# Values estimated by a neural network for materials that may not exist

Compound	Symmetry	Case	Theory	Remark	Result
Heusler Ru$_{2}$NbSn	-	-	ML-r²SCAN	-	plasma frequency 3.2 eV
Al with Ta in solid solution (750 K)	-	-	ML-r²SCAN	-	free energy of segregation to grain boundaries -0.3 eV
AuRh5Te8	P-42m	Rh and Au on each other's sites, charge: 0	ML-r2SCAN+rVV10	-	energy to exchange two nearby atoms 0.4 eV
amorphous In74Sn20H3Ga3 oxide	-	-	ML-r2SCAN+rVV10	a learned potential made the glass	density 6.7 g/cm³
a-Al$_{0.76}$B$_{0.24}$O$_{0.673}$N$_{0.551}$	-	-	ML-r2SCAN+rVV10	a learned potential made the glass	formation energy -2.2 eV/atom
Ru$_{3}$Sr on an amorphous ZrO$_{2}$ substrate	-	-	ML-r²SCAN	a learned potential made the glass	unrelaxed work of separation 2.4 J/m²
Y$_{3}$Os on an amorphous HfO$_{2}$ substrate	-	-	ML-r²SCAN	a learned potential made the glass; this method failed a lab check	effective work function 3.3 eV
Be$_{3}$Ta on an amorphous Al$_{2}$O$_{3}$ substrate	-	-	ML-r²SCAN	a learned potential made the glass; this method failed a lab check	effective work function 3.8 eV